Task: estimate the ML-r²SCAN result for Ca7PbMo8O32 [I-4, #82] (at 300 K).
Answer: 90% thermal conductivity accumulation frequency 273 1/cm

Task: estimate the ML-r2SCAN+rVV10 result for LiCe2Mg2Ag3Se8 [P2/m, #10] (at 300 K).
Answer: 90% thermal conductivity accumulation frequency 138 1/cm

Q: What does ML-r²SCAN give for YTa7O19 [P-6c2, #188] (at 300 K)?
A: The 90% thermal conductivity accumulation frequency is 245 1/cm.

Task: estimate the ML-r2SCAN+U result for YPtSbO6 [P-31c, #163] (at 300 K).
Answer: 90% thermal conductivity accumulation frequency 173 1/cm